Formula, Space group, System, Method, Remark, Result
La3MgAlSe7, P63, -, "ML-r²SCAN+rVV10, with HSE06's ε∞", -, ε(0) 16.4
monolayer ZrNCl on NiSi2(110), -, -, ML-r²SCAN+rVV10 with HSE06 band edges, this method failed a lab check, electron barrier height 0.27 eV
La2Sb on top of AlN (0001), -, -, ML-DFT-r2SCAN, -, interface energy 1.39 J m-2
NbS3 (niobium trisulfide), P-1, substitutional Cu on the S site, ML-DD-RSH-CAM, further charges may be stable, charge-state transition level (+/0) referenced to the VBM 0.47 eV
V3Zr gate on a-HfO2, -, -, ML-DFT-r2SCAN, a learned potential made the glass; this method failed a lab check, "effective gate work function φm,eff 3.57 eV"
Li3Mn(PO4)2, P-1, -, ML-r²SCAN+U and HSE06, -, electronic part of the relative permittivity (εel) 2.85
spinel tricobalt tetroxide, -, -, ML-DFT-r2SCAN, -, predicted band gap 1.16 eV
Ba3Mn gate on a-Al2O3, -, -, ML-DFT-r2SCAN, a learned potential made the glass; this method failed a lab check, "effective gate work function φm,eff 3.27 eV"
CdGa4As4S, R3m, -, ML-DFT-r2SCAN, -, G 40.5 GPa
AlPdGa, Pmna, (001) surface plane, ML-DFT-r2SCAN, -, surface energy per unit area 1.15 J m-2
"junction between In0.6875Al0.3125As0.5625Sb0.4375 and Al0.1875In0.8125As, (001) orientation, at the in-plane lattice constant of AlAs0.25Sb0.75", -, -, ML-HSE06 + SOC, this method failed a lab check, barrier height for electrons going from the first layer to the second layer -0.38 eV
BeZnS2, Pmn21, "interstitial S, in the growth that favours it most", ML-r²SCAN with HSE06 band edges, further charges may be stable, defect formation energy at mid-gap 2.78 eV
Li4MgTeO6, C2, -, ML-DFT-r2SCAN, -, predicted band gap 4.27 eV
"junction between Ga0.1875In0.8125As and In0.125Al0.375Ga0.5Sb, (001) orientation, at the in-plane lattice constant of InAs0.8125Sb0.1875", -, -, ML-HSE06 + SOC, this method failed a lab check, barrier height for holes going from the first layer to the second layer -0.31 eV
Ba3La3Ag2Sb2Pt2, P2/m, -, ML-r²SCAN+rVV10, -, K0 41.5 GPa
Mg5Rh6Sn, P21/m, -, ML-DFT-r2SCAN, -, ωp 5.23 eV
"junction between Ga0.3125In0.6875P and In0.4375Al0.125Ga0.4375As, (110) orientation, at the in-plane lattice constant of Al0.6875Ga0.3125Sb", -, -, ML-HSE06 + SOC, this method failed a lab check, barrier height for holes going from the first layer to the second layer -0.23 eV
amorphous Zr58Ti29Bi13 oxide, -, -, ML-r²SCAN with HSE06's shift, a learned potential made the glass; this method failed a lab check, predicted Tauc bandgap Eg 4.10 eV
Cu7Ga2O10, P-1, (1-11) surface plane, ML-r²SCAN+U+rVV10, -, ionization energy 5.84 eV
cubic CsCl (110) on top of tetragonal Th2N2Te (101), -, -, ML-r²SCAN+rVV10 with HSE06 band edges, -, barrier height for holes going from the film to the substrate -3.75 eV
CaIn2P2, P63/mmc, "Ca-on-In antisite, under the most favorable growth conditions for the defect", ML-r²SCAN with HSE06 band edges, further charges may be stable, defect formation energy at mid-gap 0.46 eV
ordered Cs0.75Na0.25O2, I-42m, -, "ML-r²SCAN+rVV10, quasi-harmonic to first order", -, αV/3 at room temperature (r2SCAN) 34.0 ppm/K
Bi2GeSe4, R3m, (11-20) surface, ML-DFT-r2SCAN, -, surface energy per unit area 0.44 J m-2
ordered Mg0.25Zn0.75S, P-43m, Zn-on-S antisite, ML-r²SCAN with HSE06 band edges, further charges may be stable, charge-state transition level (0/-) referenced to the VBM 3.08 eV